ML-r2SCAN+rVV10 gives amorphous GaPTe (atomic ratio Ga:P:Te = 27:41:32) (remark: a learned potential made the glass) a modulus of elasticity in tension of 40.0 GPa.
ML-r2SCAN meta-GGA predicts that a dilute solid solution of selenium in body-centered cubic molybdenum has an E$_{sol}$ relative to the pure solute element of 1.50 eV.